# Output of a DFT surrogate

ML-r²SCAN+rVV10 run on Fr₂LiLaI₆ (Fm3̄m) finished: hole mass = 1.23 m_e
an ML model of the study of adsorption in HSE06+D4 (starting from r²SCAN's structures) run on CdZrO₃(112̄0) (R3̄) finished: adsorption energy of H by HSE06+D4 = -0.02 eV